Machine-learning estimates, not calculations

Pm3̄m ScRh₃(100) grown on P6₃/mmc ZrNi₃(101̄0)
functional: ML-estimated r2SCAN+rVV10
work of separation W_sep: 4.7 J m-2

Fd3̄m YRh₂(111) grown on I4₁22 CdAs₂(100)
functional: ML-estimated r2SCAN+rVV10
remark: this method failed a lab check: work of separation
work of separation W_sep: 3.1 J m-2